Learned estimates of DFT results (not simulated directly):

I4/mmm La2O2Te(102) on P31c Si3N4(10-10)
functional: ML-r2SCAN+rVV10
remark: this method failed a lab check
work of separation: 1.9 J m-2

F-43m GaAs(100) covered by R-3 MgTiO3(0001)
functional: ML-r2SCAN+rVV10
remark: this method failed a lab check
work of separation: 1.1 J m-2

P-6m2 LiPd(0001) on P63/mcm Y5Si3(10-10)
functional: ML-r2SCAN+rVV10
remark: this method failed a lab check
work of separation: 3.4 J m-2

Fm-3m YH2(111) covered by P-3m1 Sb2Te(0001)
functional: ML-r2SCAN+rVV10
remark: this method failed a lab check
work of separation: 1.0 J m-2

Cmcm InI(010) covered by P-1 HfZrO4(101) [baddeleyite (-101)]
functional: ML-r2SCAN+rVV10
remark: this method failed a lab check
work of separation: 0.6 J m-2

Fm-3m BaSe(100) covered by I4/mmm KrF2(112)
functional: ML-r2SCAN+rVV10
remark: this method failed a lab check
work of separation: 1.4 J m-2

P6222 CrSi2(10-10) covered by Cmcm ScSi(010)
functional: ML-r2SCAN+rVV10
remark: this method failed a lab check
work of separation: 3.0 J m-2

Fd-3m YIr2(100) on P-4m2 InGaSb2(001) [zincblende (100)]
functional: ML-r2SCAN+rVV10
remark: this method failed a lab check
work of separation: 2.6 J m-2

R-3c InF3(01-12) covered by P-3m1 Ho2O2Se(0001), lattice match 3
functional: ML-r2SCAN+rVV10
remark: this method failed a lab check
work of separation: 1.2 J m-2

I4/mmm La2O2Te(101) covered by P-421c Pd4Se(001)
functional: ML-r2SCAN+rVV10
remark: this method failed a lab check
work of separation: 1.6 J m-2

F-43m GaSb(110) covered by P63/mmc Mg(0001)
functional: ML-r2SCAN+rVV10
remark: this method failed a lab check
work of separation: 0.9 J m-2

P63/mmc WSe2(0001) covered by F-43m SiC(110)
functional: ML-r2SCAN+rVV10
remark: this method failed a lab check
work of separation: 0.4 J m-2

Fm-3m SnTe(100) covered by P4/nmm LaCuOS(001)
functional: ML-r2SCAN+rVV10
remark: this method failed a lab check
work of separation: 1.0 J m-2

R-3c TeO3(01-12) on P42/mnm MgF2(101)
functional: ML-r2SCAN+rVV10
remark: this method failed a lab check
work of separation: 1.7 J m-2

P21/c NdS2(100) covered by P-6m2 MoP(10-10)
functional: ML-r2SCAN+rVV10
remark: this method failed a lab check
work of separation: 0.7 J m-2

F-43m ZnS(110) covered by P21/m HfSe3(001)
functional: ML-r2SCAN+rVV10
remark: this method failed a lab check
work of separation: 0.3 J m-2